Neural-network predictions for materials that may not exist (not calculations)

Compound; Space group; Case; Theory; Ionization potential [eV]
Li2MgSc2Se5; C2/m; (51-2) surface; ML-r²SCAN+rVV10; 5.52
trigonal BaMnMgP2(01-12); P-3m1; -; ML-r2SCAN; 3.52
monoclinic ScAlO3(11-2); Cm; -; ML-r2SCAN; 6.58
Li8ThTe6; R-3; (0001) surface; ML-r²SCAN+rVV10; 4.75